Estimates, from a fitted model

# ML-estimated shear modulus [GPa]
Hf3Si0.69Ge0.31C2 (P6_3/mmc, No. 194): 129
SrIrF6: 21.9
Ti0.8407Mo0.0443Cr0.112O0.0018: 44.1
Ni4As5.8Fe6.2: 53
ZrC0.728N0.182 (Fm-3m, No. 225): 174
Mg5Yb8Zn4O21: 69
CsCuAl2: 14.2
Co21.7Sn1.3B6: 82
Al0.8Si6.004Ge0.316W0.88: 100
Zr3N2: 106
K3Ge2I7: 6.4
Sr2TiSiO6: 119
Cu3Ge4: 44.0
Pd0.06Ru0.94S1.95: 121
Mn2.43Bi0.0047Fe0.4653Ca0.12Al1.98Ge3O12: 84
Mg1.96Be0.04Si0.44Sn0.55Bi0.01: 38.7